Estimates only: a machine-learned model predicted what each named method would give, and no value below is a calculation or measurement. Some random noise has been added.

Estimated HSE06 predicts the E_bind for neutral pair from neutral constituents (positive = bound) for a complex of a vacancy on the S sublattice and an interstitial N atom (V(S)–N(i)) in 2H-WS2 to be 3.88 eV.
With the estimated HSE06 functional, the binding energy (positive if they attract) (between neutral defects) for the complex formed by interstitial Cu and interstitial Co in zinc-blende Si₀.₅Ge₀.₅ (alloy with ordered site occupancy) works out to 0.6 eV.
Estimated HSE06 complex binding energy for neutral defects (positive if bound) for the C_{i}–Cr_{i} center in Ge: 2.27 eV.
System: a pair made of an indium-site vacancy and vanadium substituting for gallium in InGaZnO₄ (P2/m, ordered alloy structure); functional: estimated HSE06; association energy (neutral defects, energy released on pairing): 3.75 eV.
As for a vacancy of N next to interstitial Ag in beta-Si3N4 (P63/m), the pair binding energy for neutral pair from neutral constituents (isolated defects minus complex) with estimated HSE06 comes out at about 3.1 eV.
With estimated r2SCAN, the best-site segregation energy (interface minus semiconductor interior) for a single tungsten interstitial where Zr3Si2 (U3Si2 type) meets germanium(110) (remark: an idealized interface) is -2.5 eV.
The estimated HSE06 number for the total binding energy of a vacancy decorated with three Be and one Ga on adjacent substitutional sites in germanium (Ge) (remark: all defects neutral) is 2.46 eV.
In this work, the segregation energy (minimum dopant energy over interface sites minus its energy within the semiconductor) for an interstitial nickel atom at the buried interface of Zr5Ge3 (Mn5Si3 type)-covered silicon(111) (remark: an idealized interface) at the estimated r2SCAN level is -1.91 eV.
Note that the estimated HSE06 pairing energy (neutral pair from neutral constituents, energy cost of separating the pair) for S at the O position neighboring F at the O position in anatase (TiO2) is 0.60 eV.
The short answer is that the estimated HSE06 pairing energy (energy cost of separating the pair) for neutral pair from neutral constituents for the (Cuᵢ + Znᵢ) complex in fluorite CaF₂ is -0.4 eV.
Within estimated r2SCAN, the segregation energy (best interface site versus semiconductor bulk, negative values favour pile-up) for bismuth substituting for Si at the silicon(110) face beneath a layer of niobium (remark: an idealized interface) comes to -0.5 eV.
As for a single Se4V defect in Si after capturing the chlorine interstitial, the sequential binding energy (energy with which the preformed neutral cluster holds one further neutral interstitial) with estimated HSE06 comes out at about 1.4 eV.
For the chromium(110)/Fe2P-structured palladium silicide (11-21) interface after the addition of fluorine at a dose of 9.4e14 cm^-2 (remark: this method has passed no lab check, and failed one on pairs that react), we find the estimated r2SCAN+rVV10 relaxed separation work (lower of the values for leaving the impurity on the film or on the substrate) to be 0.7 J/m2.
